Properties predicted by machine learning for materials that may not exist

With ML-r²SCAN, we obtain for SrAgS2O8 [No. 2] an estimated band gap of 0.74 eV. With ML-r²SCAN, we obtain for SnCaNb [No. 180] an estimated band gap of 0.00 eV. Calculations on AlInZn3N4 [No. 6] with ML-r²SCAN yield an estimated band gap of 0.39 eV. With ML-r²SCAN, we obtain for Ni4LaSb2 [No. 140] an estimated band gap of 0.00 eV. Calculations on BiZrSc [No. 33] with ML-PBEsol yield an estimated band gap of 0.00 eV. With ML-r²SCAN, we obtain for PtGaBiO6 [No. 163] an estimated band gap of 0.00 eV. With ML-r²SCAN+U+rVV10, we obtain for Rb2TcCl4F2 [C2/m] an estimated band gap of 2.23 eV. Calculations on ordered TiIn1.6Ga0.4Rh [No. 58] with ML-r²SCAN yield an estimated band gap of 0.00 eV.